Estimates, from a fitted model

For each compound: ML-estimated effective mass [m_e]; ML-estimated bulk modulus K [GPa]
LiYbW3O8 (space group P3m1), 6.6 170
Br14PSc3, 4.4 12
K2MoSO6 (space group P213), 7.0 24
SSiTe, 0.68 16
Pb0.98Eu0.02Te, 0.057 41
ScBr3, 3.9 15
CsHgSb, 0.08 20